Estimates, from a fitted model

For each compound: ML-estimated energy gap [electron-volts]; ML-estimated melting point [kelvin]; ML-estimated formation enthalpy [eV/atom]; ML-estimated highest zone-centre phonon frequency [meV]
RbNaErMnCl7 = 4.8 860 -2.2 36.7
zinc titanium nitride (ZnTi4N6) = 1.4 2000 -1.4 93.0
barium scandium titanium nitride (BaScTi4N7) = 1.7 2100 -1.7 98.7
lutetium praseodymium vanadium oxide (Lu0.53Pr0.47VO4) = 3.4 2000 -3.1 112
strontium nickel iridium oxide (Sr2NiIrO6) = 0.9 1700 -2.0 90.1
AgCrGeSe4 = 0.9 1000 -0.45 39.2
Ga0.995Fe0.005HO2 = 4.7 1300 -1.8 268
B2WO6 = 3.6 1100 -2.4 182
CuGaCe0.12Te1.88 = 1.1 1100 -0.43 28.3
Ba3Nd3(Lu3O7)2 = 3.6 2400 -3.5 71.4
1T-Gd2CBr2 = 0.49 1400 -1.5 52.2
LaIn1.89Ga1.11S6 = 2.1 1300 -1.2 47.5
bismuth scandium tungsten oxide (Bi3ScWO9) = 3.0 1400 -2.0 107
KCoCO3F = 4.1 1100 -1.9 184
Ru0.8Os0.2S1.92 = 1.4 1900 -0.67 58.2
Tl0.7K0.3AsSe2 = 1.5 670 -0.36 32.1